# Machine-learning estimates for known or invented materials

When Te on Na's site in Na8Pd4TeS7 (space group Pm) is calculated with ML-DD-RSH-CAM (remark: further charges may be stable), the (0/-1) defect level above the top of the valence band is 1.50 eV.
We ran ML-r2SCAN with HSE06 band edges on a Pt atom occupying a Ga lattice site (Pt_Ga) in InGaP₂ (space group #122) (remark: further charges may be stable) and found that its (0/-1) defect level above the top of the valence band is 0.92 eV.
When a Sn atom occupying an As lattice site (Sn_As) in LaCdAsO (space group #129) is calculated with ML-DD-RSH-CAM (remark: further charges may be stable), the (0/-1) defect level above the top of the valence band is 0.63 eV.
We ran ML-r2SCAN+rVV10 with HSE06 band edges on a Ge atom occupying an Al lattice site (Ge_Al) in InAl₄Sb₅ (space group #44) (remark: further charges may be stable) and found that its (0/-1) defect level above the top of the valence band is 1.22 eV.
We ran ML-r2SCAN with HSE06 band edges on a Na atom occupying a Hg lattice site (Na_Hg) in HgZnS₂ (space group #31) (remark: further charges may be stable) and found that its (0/-1) defect level above the top of the valence band is 0.04 eV.
We ran ML-r2SCAN with HSE06 band edges on Li vacancy in Li5PaO5 (space group C2/m) (remark: further charges may be stable) and found that its (0/-1) defect level above the top of the valence band is 1.11 eV.
We ran ML-r2SCAN with HSE06 band edges on interstitial Se in In3VSe4 (space group P63) (remark: further charges may be stable) and found that its (0/-1) defect level above the top of the valence band is 0.81 eV.
When a Mn atom occupying a Nb lattice site (Mn_Nb) in Au₃NbTe₄ (space group #215) is calculated with ML-DFT-HSE06 (remark: further charges may be stable), the (0/-1) defect level above the top of the valence band is 0.22 eV.
When a N atom occupying an O lattice site (N_O) in PtP₂O₆ (space group #53) is calculated with ML-r2SCAN with HSE06 band edges (remark: further charges may be stable), the (0/-1) defect level above the top of the valence band is 1.38 eV.
When a N atom occupying a Se lattice site (N_Se) in KBSe₃ (space group #14) is calculated with ML-DFT-HSE06 (remark: further charges may be stable), the (0/-1) defect level above the top of the valence band is 0.81 eV.
When a Sn atom occupying a Bi lattice site (Sn_Bi) in Ca₂Bi₂Se₅ (space group #164) is calculated with ML-r2SCAN+rVV10 with HSE06 band edges (remark: further charges may be stable), the (0/-1) defect level above the top of the valence band is 0.62 eV.
We ran ML-r2SCAN+rVV10 with HSE06 band edges on a Cu atom occupying a Cd lattice site (Cu_Cd) in Ca₄BeTl₂CdTe₇ (space group #115) (remark: further charges may be stable) and found that its (0/-1) defect level above the top of the valence band is 0.03 eV.
When N on S's site in Hf2N2S (space group Immm) is calculated with ML-DFT-HSE06 (remark: further charges may be stable), the (0/-1) defect level above the top of the valence band is 0.42 eV.
We ran ML-DFT-HSE06 on N on O's site in AgGaO2 (space group R-3m) (remark: further charges may be stable) and found that its (0/-1) defect level above the top of the valence band is 0.66 eV.
We ran ML-DD-RSH-CAM on a Sn atom occupying a Lu lattice site (Sn_Lu) in NaLuP₂S₆ (space group #5) (remark: further charges may be stable) and found that its (0/-1) defect level above the top of the valence band is 2.17 eV.
We ran ML-DFT-HSE06 on an interstitial H atom (Hᵢ) in Li₄Ta₃NbO₁₂ (space group #146) (remark: further charges may be stable) and found that its (0/-1) defect level above the top of the valence band is 4.71 eV.
When a Cl atom occupying an O lattice site (Cl_O) in calcium magnesium dicarbonate (CaMg(CO₃)₂) (space group #148) is calculated with ML-DFT-HSE06 (remark: further charges may be stable), the (0/-1) defect level above the top of the valence band is 4.68 eV.
We ran ML-r2SCAN+rVV10 with HSE06 band edges on a S antisite on the Sb site (S_Sb) in BiSb₃S₆ (space group #8) (remark: further charges may be stable) and found that its (0/-1) defect level above the top of the valence band is 0.50 eV.
When Co on Sn's site in SnS2 (space group P-3m1) is calculated with ML-DFT-HSE06 (remark: further charges may be stable), the (0/-1) defect level above the top of the valence band is 1.15 eV.
We ran ML-r2SCAN with HSE06 band edges on a Sn atom occupying a Si lattice site (Sn_Si) in dicalcium silicide (Ca₂Si) (space group #189) (remark: further charges may be stable) and found that its (0/-1) defect level above the top of the valence band is 0.68 eV.
When an O atom occupying a Te lattice site (O_Te) in K₃Ce₃Ge₂Te₁₂Se₆ (space group #5) is calculated with ML-DD-RSH-CAM (remark: further charges may be stable), the (0/-1) defect level above the top of the valence band is 1.24 eV.
We ran ML-r2SCAN with HSE06 band edges on a Ge monovacancy (V_Ge) in SrMgGe₂O₆ (space group #15) (remark: further charges may be stable) and found that its (0/-1) defect level above the top of the valence band is 2.59 eV.
When Tb on Sr's site in SrCuTeF (space group P4/nmm) is calculated with ML-r2SCAN with HSE06 band edges (remark: further charges may be stable; 4f levels left out), the (0/-1) defect level above the top of the valence band is 1.97 eV.
We ran ML-DD-RSH-CAM on a N atom occupying a S lattice site (N_S) in gallium monosulfide (GaS) (space group #194) (remark: further charges may be stable) and found that its (0/-1) defect level above the top of the valence band is 0.98 eV.